# ML estimates for real and hypothetical materials (not calculations)

orthorhombic calcium hypophosphite [Pmma, No. 51] was studied in ML-r2SCAN+rVV10, where its θ$_{Debye}$ equals 329 K.